{"compound": "Sr0.5Pb0.5HfO3/BiLuO3 on BaTiO3(001)", "method": "an ML model of a dielectric-dependent hybrid+SOC", "remark": "this method failed a lab check", "electron barrier from the first layer into the second layer [eV]": 0.0}
{"compound": "junction between β-Al0.75In0.25GaO3 and β-Al0.5In0.25Ga1.25O3, coherently strained to (001)-oriented β-Al0.75Ga1.25O3", "method": "an ML model of a dielectric-dependent hybrid+SOC", "remark": "this method failed a lab check", "electron barrier from the first layer into the second layer [eV]": -0.3}
{"compound": "NaTa0.75Sb0.25O3/KTaO3 on SrTiO3(001)", "method": "an ML model of a dielectric-dependent hybrid+SOC", "remark": "this method failed a lab check", "electron barrier from the first layer into the second layer [eV]": -0.7}
{"compound": "β-Al0.25Ga1.75O3/β-Al0.5In0.5GaO3 on β-Al0.75In0.5Ga0.75O3(001)", "method": "an ML model of a dielectric-dependent hybrid+SOC", "remark": "this method failed a lab check", "electron barrier from the first layer into the second layer [eV]": -0.1}
{"compound": "SrZrO3/Ba0.5Ca0.5Hf0.25Sn0.75O3 on Ba0.5Pb0.5TiO3(001)", "method": "an ML model of a dielectric-dependent hybrid+SOC", "remark": "this method failed a lab check", "electron barrier from the first layer into the second layer [eV]": -0.9}
{"compound": "junction between LaAl0.25Y0.75O3 and PbHfO3, coherently strained to (001)-oriented LaYO3", "method": "an ML model of a dielectric-dependent hybrid+SOC", "remark": "this method failed a lab check", "electron barrier from the first layer into the second layer [eV]": -2.6}
{"compound": "junction between KNbO3 and KTa0.5Sb0.5O3, coherently strained to (001)-oriented BaTiO3", "method": "an ML model of a dielectric-dependent hybrid+SOC", "remark": "this method failed a lab check", "electron barrier from the first layer into the second layer [eV]": 1.5}
{"compound": "junction between SrSnO3 and CaSnO3, coherently strained to (001)-oriented SrTiO3", "method": "an ML model of a dielectric-dependent hybrid+SOC", "remark": "this method failed a lab check", "electron barrier from the first layer into the second layer [eV]": 0.4}
{"compound": "junction between PbTiO3 and BaHf0.5Sn0.5O3, coherently strained to (001)-oriented CaHfO3", "method": "an ML model of a dielectric-dependent hybrid+SOC", "remark": "this method failed a lab check", "electron barrier from the first layer into the second layer [eV]": 3.0}
{"compound": "junction between KTaO3 and AgNbO3, coherently strained to (001)-oriented BiAl0.5Sc0.5O3", "method": "an ML model of a dielectric-dependent hybrid+SOC", "remark": "this method failed a lab check", "electron barrier from the first layer into the second layer [eV]": -0.6}
{"compound": "junction between Ba0.5Sr0.5HfO3 and BaSn0.25Ti0.75O3, coherently strained to (001)-oriented Ca0.5Pb0.5Zr0.5Hf0.5O3", "method": "an ML model of a dielectric-dependent hybrid+SOC", "remark": "this method failed a lab check", "electron barrier from the first layer into the second layer [eV]": -2.0}
{"compound": "junction between NaSbO3 and SrZrO3, coherently strained to (001)-oriented SrTiO3", "method": "an ML model of a dielectric-dependent hybrid+SOC", "remark": "this method failed a lab check", "electron barrier from the first layer into the second layer [eV]": 3.1}
{"compound": "NaSbO3/CaHf0.5Sn0.5O3 on SrTiO3(001)", "method": "an ML model of a dielectric-dependent hybrid+SOC", "remark": "this method failed a lab check", "electron barrier from the first layer into the second layer [eV]": 3.8}
{"compound": "junction between LaAl0.5Y0.5O3 and PbSnO3, coherently strained to (001)-oriented Sr0.5Ca0.5HfO3", "method": "an ML model of a dielectric-dependent hybrid+SOC", "remark": "this method failed a lab check", "electron barrier from the first layer into the second layer [eV]": -3.1}
{"compound": "junction between LaAl0.75Sc0.25O3 and K0.5Ag0.5Ta0.75Sb0.25O3, coherently strained to (001)-oriented Ba0.5Sr0.5TiO3", "method": "an ML model of a dielectric-dependent hybrid+SOC", "remark": "this method failed a lab check", "electron barrier from the first layer into the second layer [eV]": -2.1}
{"compound": "junction between PbHfO3 and SrSnO3, coherently strained to (001)-oriented La0.5Y0.5Al0.5Sc0.5O3", "method": "an ML model of a dielectric-dependent hybrid+SOC", "remark": "this method failed a lab check", "electron barrier from the first layer into the second layer [eV]": -0.1}